These calculated values have been blurred a little, so none is exact.

At the approximate PBE0 level, the transition level ε(−/3−) measured from the VBM for the Al_La–V_La complex in A-La2O3 (remark: the host may rearrange around Al_La–v_La(-1); Al_La–v_La can rearrange into a lower defect) is about 1.9 eV.
The approximate r2SCAN result for the transition level ε(4+/2+) measured from the VBM of the N_O defect in hexagonal La2O3 (remark: N_O(+4) may not be converged; the host may rearrange around N_O(+2)) is about 1.37 eV.
Turning to the C_O–V_O complex in bixbyite In2O3 (remark: the host may rearrange around C_O–v_O(+4)), the approximate PBE0 transition level ε(4+/0) measured from the VBM amounts to 2.1 eV.
Q: What is the approximate PBE0 transition level ε(0/2−) measured from the VBM for the Be_B–Si_B complex in h-BN (remark: Be_B–Si_B(-2) may not be converged)? A: 4.56 eV.
The approximate r2SCAN value of the transition level ε(0/2−) measured from the VBM for Sc on Hf's site next to Sc on Hf's site in HfO2 (Pca21) is about 0.16 eV.
Q: What is the approximate HSE06 transition level ε(+/0) measured from the VBM for the V_O–V_O complex in wurtzite BeO (P63mc, #186)? A: about 4.10 eV.
The transition level ε(2+/0) measured from the VBM for F on O's site next to Sn on Ga's site in InGaZnO4 (P2/m, an ordered alloy), according to approximate PBE0, is about 2.9 eV.
We report the approximate r2SCAN transition level ε(6+/5+) measured from the VBM for the N_O–H_i complex in hexagonal La2O3 (remark: the host may rearrange around N_O–H_i(+6); N_O–H_i(+6) may not be converged; N_O–H_i(+5) may not be converged) as 0.6 eV.
The approximate PBE0 functional places the transition level ε(7+/5+) measured from the VBM for the C_O–Zr_Al complex in α-Al2O3 (remark: C_O–Zr_Al(+7) has rearranged away from the named sites; C_O–Zr_Al(+7) may not be converged; C_O–Zr_Al(+5) may not be converged; the host may rearrange around C_O–Zr_Al(+5); the host may rearrange around C_O–Zr_Al(+7)) at 0.88 eV.
For a system consisting of the C_O defect in bixbyite In2O3 (remark: at or just beyond a band edge in HSE06), the approximate PBE0 transition level ε(2+/−) measured from the VBM is 3.21 eV.
The approximate HSE06 prediction for the transition level ε(−/2−) measured from the VBM of the C_O–S_O complex in low quartz (SiO2) (remark: C_O–S_O(-1) has rearranged away from the named sites; C_O–S_O(-2) has rearranged away from the named sites) is about 4.89 eV.
